| Compound | Symmetry | Case | Theory | Result |
|---|---|---|---|---|
| rhombohedral Al7V2IrPt9 | R-3m | - | ML-DFT (r2SCAN) | K/G 2.60 |
| orthorhombic Lu4Se3S3 | Pmc21 | (010)-oriented surface, from the bulk band edges | ML-r2SCAN+rVV10 | electron affinity (EA) 4.73 eV |
| TaNbRh2C4 | Amm2 | - | ML-DFT (r2SCAN) | maximum plasma frequency 4.33 eV |
| cubic CdNpF6 | Fm-3m | - | ML-r2SCAN shifted to the HSE06 gap | limiting efficiency of a 0.5-micrometre-thick solar cell based on the direct absorption spectrum 0.0 % |